Estimates, from a fitted model

Under ambient conditions, Pt3MgRb6Cl20 has an ML-estimated highest optical mode frequency of 359 cm⁻¹.